Compound & Symmetry & System & Functional & E$_{vac}$ − E$_{F}$ [eV] \\
\hline
TaNb$_{6}$Ga & Pm$\bar{3}$ & (211) surface plane & ML-r2SCAN & 3.9 \\
Fe2Co & C2/m & (110) surface & ML-PBEsol & 4.4 \\
CaNiPd6 & Fm-3m & (100) surface & ML-r2SCAN & 4.3 \\
Sr$_{2}$Ni$_{3}$As$_{2}$O$_{2}$ & I4/mmm & (114) surface plane & ML-r2SCAN & 3.5 \\
Ru$_{6}$ZnP$_{4}$ & P$\bar{6}$m2 & (10$\bar{1}$0) surface plane & ML-r²SCAN+rVV10 & 4.8 \\
SrPdSb & Pnma & (031) surface & ML-r2SCAN & 3.3 \\
Sc$_{3}$Pd & Pmmn & (001) surface plane & ML-r2SCAN & 3.3 \\
NaYbBi$_{2}$ & P4/mmm & (001) surface plane & ML-r2SCAN & 2.5 \\
Ti4CrOs & P3m1 & (11-20) surface & ML-r2SCAN & 4.4 \\
NiTiN$_{2}$ & I$\bar{4}$2d & (102) surface plane & ML-PBEsol & 4.3 \\
Sc4SbS3 & R-3m & (01-15) surface & ML-PBEsol & 3.4 \\
Rh3PtZn3Ge & R3m & (11-20) surface & ML-r2SCAN & 4.9 \\